Surrogate-model predictions for possibly hypothetical materials (not first-principles results)

ML-r2SCAN+rVV10 run on glassy germanium-phosphorus-selenium (31 at.% Ge, 8 at.% P and 61 at.% Se) (remark: a learned potential made the glass) finished: energy of formation from the elements = -0.16 eV atom⁻¹
ML-r2SCAN+rVV10 run on glassy B0.667C0.333:H (10 at.% H, density 2.229 g/cm³) (remark: a learned potential made the glass) finished: energy of formation from the elements = 0.29 eV atom⁻¹
ML-r2SCAN+rVV10 run on glassy zinc-phosphorus-selenium (32 at.% Zn, 8 at.% P and 60 at.% Se) (remark: a learned potential made the glass) finished: energy of formation from the elements = -0.42 eV atom⁻¹
ML-r2SCAN+rVV10 run on amorphous Si60Ge25Ga15 oxide (remark: a learned potential made the glass) finished: energy of formation from the elements = -2.50 eV atom⁻¹